compound & space group & case & functional & remark & result \\
\hline
amorphous Ge36As28Te12Se24 & - & - & ML-r²SCAN+rVV10 & a learned potential made the glass & energy of formation ΔE$_{f}$ 0.00 eV per atom \\
InAlO$_{3}$ & P6$_{3}$/mmc & interstitial hydrogen (H$_{\mathrm{i}}$), in the growth that favours it most & ML-r²SCAN with HSE06 band edges & further charges may be stable & defect formation enthalpy with the Fermi energy at midgap 0.73 eV \\
amorphous Si85Ta15 oxide & - & - & ML-DFT (r2SCAN) & a learned potential made the glass & predicted bandgap with tail states 4.47 eV \\
Mg$_{8}$RhSn$_{2}$ & Immm & (001)-oriented surface & ML-RPBE & - & RPBE-calculated hydrogen adsorption energy ΔE_H* -0.15 eV \\
cubic NbN(100) on top of TaP(101) & - & - & ML-r²SCAN+rVV10 & this method failed a lab check & ideal work of separation (W$_{sep}$) 2.43 J/m2 \\
PTiO$_{3}$ & Pnma & neutral oxygen vacancy (V$_{\mathrm{O}}$), O-rich & ML-r²SCAN+U & - & formation enthalpy 5.06 eV \\
AsTeO$_{4}$Br & P2$_{1}$ & - & ML-r²SCAN+rVV10 & - & conduction-band effective mass 1.23 m0 \\
Pnma GeSe(001) on R-3m Ba2NF(10-14) & - & - & ML-r²SCAN+rVV10 with HSE06 band edges & - & valence-band offset (film minus the substrate) 0.15 eV \\
Ba0.5Ca0.5Hf0.25Sn0.75O3/SrTi0.75Ge0.25O3 on PbSnO3(001) & - & - & an ML model of a dielectric-dependent hybrid+SOC & this method failed a lab check & conduction-band offset (second layer minus the first layer) -0.74 eV \\
MgHgSi2P4 & I-4 & (120) surface, from the bulk band edges & ML-DFT (r2SCAN) & - & E$_{vac}$ − E$_{VBM}$ 5.68 eV \\
amorphous Si$_{0.53}$Mg$_{0.4}$Al$_{0.07}$O$_{1.565}$ & - & - & ML-hybrid DFT (HSE06) & a learned potential made the glass & predicted bandgap with tail states 5.43 eV \\
Ag$_{2}$YBS$_{4}$ & I$\bar{4}$ & silver vacancy (V$_{\mathrm{Ag}}$) & ML-hybrid DFT (HSE06) & further charges may be stable & acceptor ionization energy (-1/0) 0.12 eV \\